GaTeY2 [Cmcm, No. 63], neutral V(Y) center, Y-rich by ML-r²SCAN+rVV10 -> E_f 2.50 eV
AuLa2NNi [P4/mmm, No. 123], neutral V(N) center, N-rich by ML-r2SCAN meta-GGA -> E_f 3.01 eV
Al2Mo2V5 [P-1, No. 2], (1-11) surface plane by ML-RPBE -> vacuum work function 4.43 eV
amorphous Ta42Al34Nb24 oxide by ML-r²SCAN+rVV10 (remark: a learned potential made the glass) -> mass density ρ_m 5.58 g/cm3
Cu (111) on a MgF2 (100) substrate by ML-r²SCAN+rVV10 (remark: this method failed a lab check) -> interface separation energy 0.34 J m⁻²
Ca3Hf2In2O12Si [I4_1/acd, No. 142] by ML-r²SCAN+U -> electron effective mass 0.46 m0
Co18H32O22Y2 [P-1, No. 2] by ML-r²SCAN+rVV10 -> predicted VBM–CBM gap 1.06 eV
Ca3Ti2O7 (100) (Cmc2_1)/KLaS2 (0001) (R-3m) by ML-r²SCAN+rVV10 with HSE06 band edges -> hole barrier from the film into the substrate -0.75 eV
La2NdPu2Te6 [Cmmm, No. 65] by ML-r²SCAN+rVV10 -> Drude plasma frequency 1.72 eV
Bi2AlS4Cl [C2/m] by ML-r2SCAN meta-GGA -> optical permittivity ε_opt 8.2
Ni4PtZn5 [P4/mmm, No. 123] by ML-r2SCAN meta-GGA -> Drude plasma frequency 5.97 eV
GeIr2O7 [P21/c], (001) surface by ML-r²SCAN+rVV10 -> vacuum work function 6.68 eV
Sn52B37N11 glass (at.%) by ML-r2SCAN meta-GGA (remark: a learned potential made the glass) -> mass density ρ_m 5.61 g/cm3
FK5O13Si4Y2 [P2_1/m, No. 11] by ML-r²SCAN and HSE06 -> static dielectric constant 8.2
interface between Si0.8Al0.2O1.9 and 1L-MoS2 by ML-r²SCAN with hybrid band edges (remark: a learned potential made the glass; this method failed a lab check) -> electron barrier from the semiconductor into the insulator 2.96 eV
amorphous Ir oxynitride with 12% N by ML-HSE06 hybrid DFT (remark: a learned potential made the glass) -> predicted band gap including tail states 3.07 eV